Formula, Space group, System, Method, Median MFP of heat-carrying phonons [nm]
SrCaSi3HgO9, I-4m2, 300 K, ML-r2SCAN, 4.9
Zn7Mg2CaAsP11, P3m1, 300 K, ML-r2SCAN+rVV10, 26.2
Sc2Cs3TeSe3S5, R-3, 300 K, ML-r2SCAN+rVV10, 12.7
Ca5V3Zn4Sb3O24, P63/mmc, at 300 K, ML-r2SCAN+U, 9.7
In2AlTeAsSeS, P1, 300 K, ML-r2SCAN+rVV10, 81
pyrochlore La2Ce2O7, -, 300 K, ML-r2SCAN, 53
TlRb6Sb3, P21/m, 300 K, ML-r2SCAN+rVV10, 10.7
ordered Mg0.5Zn0.5Te0.25Se0.75, C2, 300 K, ML-r2SCAN+rVV10, 135
FeCs4SbO6, Amm2, 300 K, ML-r2SCAN+U, 5.2
Fe2K3F9, P63/mmc, 300 K, ML-r2SCAN+U, 3.37
CaSi2O5, Pnma, 300 K, ML-r2SCAN, 16.0
LaMgYS4, Imma, 300 K, ML-r2SCAN, 100
AlIrNbLi, F-43m, 300 K, ML-r2SCAN, 82
KRbAg2Sn2Te4, Cm, at 300 K, ML-r2SCAN, 5.6
CdSc2TeO6, P21/c, 300 K, ML-r2SCAN+U, 17.1
BiAgSb2O6, Pmm2, 300 K, ML-r2SCAN, 3.26